# Surrogate-model predictions for real and hypothetical materials

ML-r2SCAN meta-GGA gives Hf4ZrNbGe3N10 [P-3m1] a shear modulus of 54 GPa.